Values estimated by a neural network (not calculations):

1. GaAsO₃ [P1̄], (0 1 2) surface plane: ML-DFT-r2SCAN ionization potential 6.67 eV
2. ZrTi2O6 [Pnnm], (310) surface: ML-DFT-r2SCAN ionization potential 7.49 eV
3. Nd2WO6 [P212121], (100) surface: ML-r2SCAN+U (remark: 4f levels left out) ionization potential 5.89 eV
4. Ga₂GeSe [I4̄2d], (1 1 0) surface plane: ML-DFT-r2SCAN ionization potential 5.06 eV
5. SnZrO₄ [Cmmm], (0 1 0) surface plane: ML-DFT-r2SCAN ionization potential 7.56 eV
6. Fr₂Sb₃ [Fmmm], (1 1 1) surface plane: ML-DFT-r2SCAN ionization potential 2.99 eV
7. Ge₃MoN₆ [Ia3̄], (1 1 1) surface plane: ML-DFT-r2SCAN ionization potential 5.56 eV
8. Na₂SiSnF₇ [Imma], (0 0 1) surface plane: ML-DFT-r2SCAN ionization potential 5.06 eV
9. Co₆C₁₃O₁₂S₂ [Cc], (0 1 0) surface plane: ML-r2SCAN+rVV10 ionization potential 6.07 eV
10. Ti₂Nd₂O₇ [Fd3̄m], (1 1 0) surface plane: ML-DFT-r2SCAN (remark: 4f levels left out) ionization potential 5.79 eV
11. NiC2N4H2 [Pnnm], (010) surface: ML-r2SCAN+rVV10 ionization potential 5.47 eV
12. KMnO4 [Pnma], (100) surface: ML-DFT-r2SCAN ionization potential 7.09 eV